Estimates, from a fitted model

For each compound: ML-estimated total thermal conductivity [W/(m K)]; ML-estimated enthalpy of formation ΔH_f [eV per atom]; ML-estimated melting point T_m [kelvin]
K2PbCl6 0.80 -1.5 671
Ca1.004Mg0.982Fe0.011Mn0.003Ge0.5C1.5O6 4.01 -2.4 1329
Fd-3m Cu0.09Mn0.91Cr2Se4 2.73 -0.73 1450
CeCl4O12 1.91 -0.59 423
MnH2C2O6 2.68 -1.5 810
YCu6.56Al5.44 45.5 -0.33 1370
P-43m Cu3NbS3.81Se0.19 3.56 -0.71 1391
Rb0.9Cs0.1Br 1.53 -2.0 916
Nb4O3 20.9 -1.9 2145
Ba0.99La0.001F2.01 6.6 -4.2 1637
NaSrPS4 1.33 -1.3 1122
K3YMo2CO11 1.38 -2.4 1112
I-42d ZnSnAs0.15P1.85 5.0 -0.30 1160
P-3m1 YbZn2Bi2 1.92 -0.41 1032
P-3m1 EuMg2Ge2 3.54 -0.59 1384
Ag3BiS4 0.381 -0.17 868
Na2Ce(VO4)2 2.22 -2.7 1253
Cu3NbS3.35Se0.65 2.85 -0.69 1384
SrPbS2 1.35 -1.5 1571
CsCuS2 1.07 -0.74 875
TiGd3 7.7 -0.07 1394
CaTa3Cl17 0.82 -1.6 530
Bi3MgAg3Se7 0.423 -0.40 1062
LiSc6BiTe11 0.92 -1.2 1378
Rb2AgBr3 0.53 -1.5 724
Fe4Si3O12 7.2 -2.4 1607
CdSi0.25Ge0.75As2 2.85 -0.13 991
EuOsSb 4.25 -0.52 1808
Pnma YbSi2 18.4 -0.56 1536
Tb2Yb2Tm2Ti6O21 1.99 -3.6 2230
Bi2Pd3Se8 1.28 -0.34 928
Immm Li2PdS2 3.19 -1.0 1158